Q: What does ML-r²SCAN, quasi-harmonic to first order give for Y$_5$ReOsO$_{12}$ [R3, no. 146]?
A: The α$_V$/3 at room temperature (r2SCAN) is 7 ppm/K.

Task: estimate the ML-r2SCAN meta-GGA result for KMgAlF$_6$ [Pmn2$_1$, no. 31].
Answer: effective mass of a hole (m*$_h$) 18 m₀

Task: estimate the ML-HSE06 hybrid DFT result for KCu$_2$Se$_2$ [I4/mmm, no. 139].
Answer: predicted electronic band gap 0.0 eV

Q: What does ML-r²SCAN on a learned potential's paths give for Si migration by the vacancy mechanism in BaCuSi2O6 [I4/mmm] (charge: 2, path: the easiest)?
A: The migration barrier is 2.1 eV.

Task: estimate the ML-HSE06 hybrid DFT result for TlInO$_2$ [R32, no. 155].
Answer: predicted electronic band gap 2.4 eV

Task: estimate the ML-r²SCAN+rVV10 result for KNaLiAgTe2 [C2/c] (temperature: 300).
Answer: isotope-pure κ$_{ph}$ at room temperature, averaged over directions (BTE, r2SCAN) 0.7 W m⁻¹ K⁻¹

Task: estimate the ML-HSE06 hybrid DFT result for SrAg$_2$SiF$_8$ [P2/m, no. 10].
Answer: high-frequency dielectric constant 2.3

Q: What does ML-r²SCAN+rVV10 with HSE06 band edges give for SiSe$_2$(010) with a MgAl$_2$O$_4$(110) overlayer?
A: The VBO (MgAl$_2$O$_4$ − SiSe$_2$) is -1.4 eV.